Neural-network predictions for real and hypothetical materials (not simulated directly)

Mg2Co3Ga4 in Fmmm | ML-DFT-r2SCAN | volumetric mass density: 6.3 g cm⁻³